Estimated by a model fitted to DFT

crystal; space group; case; method; remark; result
2H-WS2; #194; Y_W–N_i pair; surrogate hybrid DFT (HSE06); -; binding energy (positive if they attract) (Y_W(-2) + N_i(0) → Y_W–N_i(-2)) 0.57 eV
beta-Ga2O3; C2/m; Se on O's site next to a vacancy of O; ML-hybrid DFT (HSE06); -; binding energy (positive if they attract) (Se_O(0) + v_O(0) → Se_O–v_O(0)) 0.35 eV
m-HfO2; -; Mo_Hf–W_Hf pair; ML-estimated hybrid DFT (HSE06); -; binding energy (positive if they attract) (between neutral defects) 0.05 eV
bixbyite In2O3; #206; La_In–Va_In pair; ML-hybrid DFT (HSE06); shallow levels aren't counted; transition level above valence band (+1/0) 0.98 eV